# ML estimates for materials that may not exist (not calculations)

According to ML-HSE06 with spin–orbit coupling, In0.0625Ga0.9375As0.625Sb0.375/Zn0.6875Mg0.3125S0.875Se0.125 on GaAs(001) (remark: this method failed a lab check) has a hole barrier from the first layer into the second of 2.17 eV.

According to ML-DFT (r2SCAN), a neutral C monovacancy in lutetium carbide (Lu2C) (space group No. 164) (C-rich limit) has a defect formation energy of 1.46 eV.

At the ML-hybrid DFT (HSE06) level, Mg on In's site in Cu2InAlTe4 (space group I-42m) (remark: further charges may be stable) shows a transition level above valence band (0/-1) of 0.04 eV.

According to ML-r2SCAN with HSE06's shift, non-crystalline TeO2–TiO2 (88 mol% TeO2, 12 mol% TiO2) (remark: a learned potential made the glass; this method failed a lab check) has a predicted Tauc gap of 3.53 eV.

According to ML-HSE06 with spin–orbit coupling, the junction between Cd0.3125Zn0.6875Se and ZnS0.0625Se0.4375Te0.5, strained to Zn0.75Cd0.25Se (001) (remark: this method failed a lab check) has a hole barrier from the first layer into the second of -0.59 eV.

According to ML-DFT (r2SCAN), hafnium yttrium nitride (HfYN2) (space group No. 166) has a bulk modulus of 224 GPa.

At the ML-r2SCAN with HSE06 band edges level, a Br-for-Se substitution in RhSbSe (space group No. 198) (remark: further charges may be stable) shows a transition level above valence band (+1/0) of 1.15 eV.

At the ML model of an optimally tuned hybrid with spin-orbit coupling level, calcium lutetium silver telluride (CaLuAgTe3) (space group No. 11) shows a predicted band gap of 1.30 eV.